# Approximate values from a learned model for real and hypothetical materials (not calculations)

With ML-r²SCAN+rVV10, we obtain for tetragonal Mn₂GeSe₄ (space group I4̄) an in-plane (ab) hole effective mass of 1.42 m0.
Calculations on tetragonal FrK₂Ni₂F₇ (space group I4/mmm) with ML-r²SCAN+U yield an in-plane (ab) hole effective mass of 13.3 m0.